# Approximate values from a learned model for materials that may not exist (not simulated directly)

hexagonal SrP(10-10)/monoclinic LuTaO4(010) heterostructure by ML-r²SCAN+rVV10 with HSE06 band edges => valence band offset ΔEv (positive if lower in the substrate) 4.54 eV
BiAg2CsS3 in No. 14 by ML-r²SCAN+rVV10 => effective mass of a hole (m*h) 1.19 m0
KAlN2 in Pmc21, neutral Al vacancy, Al-rich by ML-r2SCAN => formation energy E_f 6.60 eV
hexagonal Sr(0001) on monoclinic TaON(100) by ML-r²SCAN+rVV10 with HSE06 band edges (remark: this method failed a lab check) => Schottky barrier height for electrons 0.40 eV
palmierite-type Ba3P2O8(0001)/hexagonal ZnS(10-10) interface by ML-r²SCAN+rVV10 (remark: this method failed a lab check) => work of separation per unit area 0.36 J/m2
amorphous SiYON (27.8 at.% Si, 7.8 at.% Y, 58.6 at.% O and 5.8 at.% N) by an ML model of a learned potential => ρ_mass 2.95 g/cc
Ba2TlPWS8 in No. 1 by ML-HSE06 => electronic dielectric constant 4.94
Al3GeTe2(10-13) surface in No. 156 by ML-r²SCAN+rVV10 => work function φ 4.45 eV
Co12Tm2As7 in No. 174 by ML-r2SCAN => unscreened plasma frequency 1.44 eV
ordered Hf0.5Zr0.5SnTe4 in No. 5 by ML-HSE06 => estimated E_gap 0.42 eV
1T-TaSe2–BiOBr monolayer interface by ML-r²SCAN+rVV10 => rigid work of separation 0.23 J/m2
Ag in No. 225, single magnesium impurity atom by ML-r2SCAN => solution enthalpy referenced to the pure solute element -0.55 eV